Approximate values from a learned model (not simulated directly):

Compound  Symmetry  Functional  c-axis refractive index at 589 nm
K4Bi2SeS10  Pca21  ML-r2SCAN+rVV10 shifted to the HSE06 gap  2.81
NASICON-type TlTi2(PO4)3  -  ML-r2SCAN shifted to the HSE06 gap  2.00
Si11Te14  Cmme  ML-r2SCAN+rVV10 shifted to the HSE06 gap  4.08
strontium gold phosphide Sr3AuP4  Pbca  ML-r2SCAN+rVV10 shifted to the HSE06 gap  3.40
B3H9F6N3O2Fe2  P2221  ML-r2SCAN+U+rVV10 shifted to the HSE06 gap  1.60
Na2Tm3H9PdO9  R-3  ML-r2SCAN shifted to the HSE06 gap  1.85
Sr2CrIn3Ga13Te26  Pna2_1  ML-r2SCAN+rVV10 shifted to the HSE06 gap  3.17
cesium scandium iridium fluoride CsScIrF9  R-3  ML-r2SCAN shifted to the HSE06 gap  1.66
francium lead lutetium chloride FrPbLuCl6  P312  ML-r2SCAN+U+rVV10 shifted to the HSE06 gap  1.75
rubidium manganese fluoride RbMnF4  Cmmm  ML-r2SCAN+U shifted to the HSE06 gap  1.51
YScH2I4  P-6m2  ML-r2SCAN+rVV10 shifted to the HSE06 gap  2.50
Pb6CaTeO10  C2221  ML-r2SCAN shifted to the HSE06 gap  2.38
AgAlMo2O8  Aea2  ML-r2SCAN shifted to the HSE06 gap with spin–orbit coupling  2.05
RbNa2AsO4  I-42m  ML-r2SCAN shifted to the HSE06 gap  1.60
intermetallic FrKCa2Bi2  P4mm  ML-r2SCAN shifted to the HSE06 gap with spin–orbit coupling  3.45
barium strontium niobium oxide Ba3SrNb2O9  P2_1  ML-r2SCAN shifted to the HSE06 gap  2.03
Ag2LaScTe4  P2/m  ML-r2SCAN+rVV10 shifted to the HSE06 gap  4.17
magnesium plutonium iodide Mg3PuI8  R-3m  ML-r2SCAN+rVV10 shifted to the HSE06 gap  2.04
barium calcium sulfide BaCa2S3  P-3m1  ML-r2SCAN+rVV10 shifted to the HSE06 gap  2.23
NaU2RhO6  R3  ML-r2SCAN shifted to the HSE06 gap  2.59
S7H8SrO7  P3221  ML-r2SCAN+rVV10 shifted to the HSE06 gap  1.81
C10H11ClO2  P-1  ML-r2SCAN+rVV10 shifted to the HSE06 gap  1.76
La6Dy4Se5O10  P63/mmc  ML-r2SCAN shifted to the HSE06 gap  2.39
Cs2MgZrSe4  Fddd  ML-r2SCAN+rVV10 shifted to the HSE06 gap  2.13
ordered Ga2CSe0.5S0.5  Pnma  ML-r2SCAN shifted to the HSE06 gap  2.87
TlSeCl4  Ama2  ML-r2SCAN+rVV10 shifted to the HSE06 gap  2.30
NH4SrCl3  R3  ML-r2SCAN shifted to the HSE06 gap with spin–orbit coupling  1.63
potassium yttrium scandium oxide K4Y3ScO8  R-3m  ML-r2SCAN shifted to the HSE06 gap  1.80
rubidium cesium plutonium bromide RbCsPuBr6  P3  ML-r2SCAN+rVV10 shifted to the HSE06 gap  1.89
radium manganese tin sulfide RaMnSnS4  Fdd2  ML-r2SCAN+rVV10 shifted to the HSE06 gap  2.32
barium cobalt oxide BaCoO2  I-42d  ML-r2SCAN+U shifted to the HSE06 gap  2.07
cesium manganese tin telluride Cs2MnSnTe4  I-4  ML-r2SCAN+rVV10 shifted to the HSE06 gap  2.90